Approximate values: calculated results with some random noise added.

The short answer is that the approximate r²SCAN+rVV10 with HSE06 band edges hole barrier height for Fd-3m Ti2C(100) on Ima2 Ba2In2O5(100) (remark: this method failed a lab check: a barrier's change between two metals on one substrate) is about 3.03 eV.
In the case of Sb interstitial migration in zincblende aluminum arsenide (No. 216, charge state -1) (remark: In r2SCAN a form with the displaced host atom further from the guest, or the host further rearranged, lies up to 0.6 eV below the lowest compact form), the 3D migration barrier from approximate HSE06 is 1.23 eV.
Applied to orthorhombic GdScO3 (110)/hexagonal ZnO (10-10) (remark: 4f levels left out), approximate r²SCAN+rVV10 with HSE06 band edges gives the conduction band lineup (GdScO3 measured from ZnO) as about 2.67 eV.
Approximate r²SCAN ΔE_seg (Al0.5Ga0.5As bulk → interface) for In in place of Al or Ga at the interface of Al0.5Ga0.5As on GaAs(001) (0.78×10¹⁴ per cm²): about -0.05 eV.
Using approximate HSE06, we find that the (+/0) level relative to the valence band maximum for Ca on Y's site next to Zr on Y's site in cubic Y2O3 (Ia-3) is 0.02 eV.
Note on a Si–Sn defect pair (SiC–SnC) in cubic diamond (carbon) (remark: Si_C–Sn_C(-2) may not be converged): (0/2-) level's depth below the conduction band minimum with approximate HSE06 is about 0.75 eV.
The approximate r²SCAN+rVV10 value of the unrelaxed work of adhesion for h-BN monolayer contacted by NiSi2 (110) is about 0.52 J m-2.
Density functional theory with approximate HSE06 puts the migration energy barrier along the [0 0 1] direction for Sn migration by the interstitial mechanism in GeO2 (P3121, α-quartz, charge +4) (remark: r2SCAN's barrier changed by -0.35 eV from the smaller supercell to the larger, so it may not be converged in the cell's size) at about 1.00 eV.
With exchange and correlation described by approximate r²SCAN, the metastable (2+/+) level relative to the valence band maximum for Ge on Y's site next to Hf on Y's site in cubic Y2O3 (Ia-3) is about 2.06 eV.
Density functional theory with approximate r²SCAN puts the metastable (7+/6+) level relative to the valence band maximum for a C–Zr defect pair (CO–ZrAl) in α-aluminium oxide (remark: C_O–Zr_Al(+7) has rearranged away from the named sites; C_O–Zr_Al(+7) may not be converged; the host may rearrange around C_O–Zr_Al(+7)) at 0.36 eV.
In the approximate HSE06 description of Co interstitial migration in bixbyite indium sesquioxide (No. 206, charge state +2, unpaired electrons: 3), the 3D migration barrier is about 0.9 eV.
